{"compound": "orthorhombic ordered Cu₂Sn₀.₅Ge₀.₅", "space_group": "Cmcm", "method": "ML-r²SCAN", "reflectance at 650 nm [%]": 76.0}
{"compound": "hexagonal Pt₂Ga", "space_group": "P6₃/mmc", "method": "ML-r²SCAN", "reflectance at 650 nm [%]": 57.8}
{"compound": "trigonal TiTaC", "space_group": "P3m1", "method": "ML-r²SCAN", "reflectance at 650 nm [%]": 48.5}
{"compound": "tetragonal ordered LaIr₂As₁.₅P₀.₅", "space_group": "P4̄m2", "method": "ML-r²SCAN", "reflectance at 650 nm [%]": 46.2}
{"compound": "orthorhombic BaYPtPd", "space_group": "Amm2", "method": "ML-r²SCAN", "reflectance at 650 nm [%]": 46.3}
{"compound": "tetragonal Ta₂Te₃AsPb₄S₄", "space_group": "I4/mmm", "method": "ML-r2SCAN+rVV10", "reflectance at 650 nm [%]": 43.0}
{"compound": "hexagonal AcIn₃Cu₂Pd₁₅", "space_group": "P6̄2m", "method": "ML-r²SCAN", "reflectance at 650 nm [%]": 58.7}
{"compound": "hexagonal Ni₂Mn₂Sn", "space_group": "P6₃/mmc", "method": "ML-r²SCAN", "reflectance at 650 nm [%]": 50.2}
{"compound": "hexagonal Sc₂Al₂Sn", "space_group": "P6₃/mmc", "method": "ML-r²SCAN", "reflectance at 650 nm [%]": 55.5}
{"compound": "Ir5Al2Sn", "space_group": "I4/mcm", "method": "ML-r²SCAN", "reflectance at 650 nm [%]": 56.6}
{"compound": "hexagonal Ca₂Mg₆Ga₃", "space_group": "P6̄2m", "method": "ML-r²SCAN", "reflectance at 650 nm [%]": 64.1}
{"compound": "rhombohedral Sc₁₆Mn₆Fe₉Co₄", "space_group": "R3̄m", "method": "ML-r²SCAN", "reflectance at 650 nm [%]": 53.0}
{"compound": "tetragonal Ba₃Al", "space_group": "P4/mmm", "method": "ML-r²SCAN", "reflectance at 650 nm [%]": 54.8}
{"compound": "tetragonal ScB₄ZnAl₂", "space_group": "P4/mmm", "method": "ML-r²SCAN", "reflectance at 650 nm [%]": 52.2}
{"compound": "monoclinic Ti₂NbMo₆", "space_group": "C2/m", "method": "ML-r²SCAN", "reflectance at 650 nm [%]": 62.5}
{"compound": "tetragonal Ca₂Pt₄InZn₃", "space_group": "P4̄m2", "method": "ML-r²SCAN", "reflectance at 650 nm [%]": 67.3}
{"compound": "trigonal Ca₂Pd₃AuIn₂", "space_group": "P3m1", "method": "ML-r²SCAN", "reflectance at 650 nm [%]": 70.3}
{"compound": "hexagonal SrC₈", "space_group": "P6/mmm", "method": "ML-r²SCAN", "reflectance at 650 nm [%]": 69.2}
{"compound": "tetragonal Mg₂Sc₃Al₂Ga₄Ag", "space_group": "P4/mmm", "method": "ML-r²SCAN", "reflectance at 650 nm [%]": 61.1}
{"compound": "cubic GaSe₂", "space_group": "P4₃32", "method": "ML-r2SCAN+rVV10", "reflectance at 650 nm [%]": 22.3}
{"compound": "cubic NiFeZnGa", "space_group": "F4̄3m", "method": "ML-r²SCAN", "reflectance at 650 nm [%]": 59.2}
{"compound": "tetragonal I₅OSb", "space_group": "P4/mmm", "method": "ML-r²SCAN", "reflectance at 650 nm [%]": 52.1}
{"compound": "orthorhombic TaNi₂", "space_group": "Cmcm", "method": "ML-r²SCAN", "reflectance at 650 nm [%]": 49.5}